| crystal | space group | system | functional | remark | result |
|---|---|---|---|---|---|
| NaAuS4O14 | P21/c | - | ML-DFT (r2SCAN) | - | TD 230 K |
| Ga8Sr8O19 | #12 | - | ML-hybrid DFT (HSE06) | - | bandgap calculated with spin–orbit coupling (SOC) 3.66 eV |
| NpTmNa3F12 | #1 | - | ML-r2SCAN and HSE06 | - | electronic polarizability αe 15.6 Å³ per formula unit |
| ScZnKCl6 | #163 | S(Cl) | ML-r2SCAN+rVV10 with HSE06 band edges | further charges may be stable | acceptor level (0/−) below Ec 3.18 eV |
| InPt3V2 | #194 | - | ML-DFT (r2SCAN) | - | interband imaginary permittivity ε″ at 5 eV 8.6 |
| SiTe6Pt2O12 | #14 | - | ML-hybrid DFT (HSE06) | - | linear birefringence 0.214 |
| GaNiLa | #198 | - | ML-DFT (r2SCAN) | - | daylight transmittance of a 10 nm film 22.0 % |
| GaPd2Ba | #194 | - | ML-DFT (r2SCAN) | - | interband imaginary permittivity ε″ at 1.25 eV 10.2 |
| OAu4O5 | #54 | - | ML-r2SCAN+SOC | - | coefficient α of the linear-in-k spin splitting in the conduction band 0.0000 eV Å |
| NbBi3O7 | #20 | - | ML-DFT (r2SCAN) | - | conduction-band effective mass along c 0.56 mₑ |
| Al0.125Ga0.875Sb/In0.25Al0.1875Ga0.5625Sb on GaP(001) | - | - | ML-HSE06+SOC | - | estimated bandgap of In0.25Al0.1875Ga0.5625Sb 0.363 eV |
| TiMn3GeSb3Te7 | P1 | - | ML-DFT (r2SCAN) | - | integrated molar absorption coefficient of the strongest IR band 666 km/mol |
| C8H8Br2N4O2Re | #15 | - | ML-r2SCAN+rVV10 | - | hole density-of-states effective mass 10.1 mₑ |
| Zr12Al12Co11Cu5 | Pmm2 | - | ML-DFT (r2SCAN) | - | interband imaginary permittivity ε″ at 1 eV 35.3 |
| Zn2Gd | #74 | - | ML-DFT (r2SCAN) | - | longitudinal speed of sound 3.81 km s⁻¹ |
| LiLuZnTe3 | Cmcm | - | ML-r2SCAN+rVV10 | - | κL,min 0.383 W m-1 K-1 |
| YRh4Zn2Ga | P4/mmm | - | ML-DFT (r2SCAN) | - | λ × ρ0 15.4 ×10⁻¹⁶ Ω m² |
| AgSn2Se5 | #8 | - | ML-r2SCAN+rVV10 | - | resistivity × MFP, worst axis 249 ×10⁻¹⁶ Ω m² |
| Sn4SmB4 | #142 | - | ML-DFT (r2SCAN) | - | CIE 1976 lightness 79.8 |
| Mn5LaSi2 | #71 | - | ML-DFT (r2SCAN) | - | interband imaginary permittivity ε″ at 1 eV 29.8 |
| SnGa2Pt8 | #156 | - | ML-DFT (r2SCAN) | - | interband ε2 averaged over 800–2500 nm 45.7 |
| orthorhombic PbO(100)/orthorhombic CaAg(010) | - | - | ML-r2SCAN+rVV10 | - | shortest distance across the interface 2.90 angstrom |
| BiKNa2Br6 | #5 | - | ML-r2SCAN+rVV10 | - | atomic volume 32.9 Å3/atom |
| Mo-Ni metallic glass (43 at.% Ni, balance Mo) | - | - | ML-DFT (r2SCAN) | a learned potential made the glass | average distance between bonded atoms 2.696 angstrom |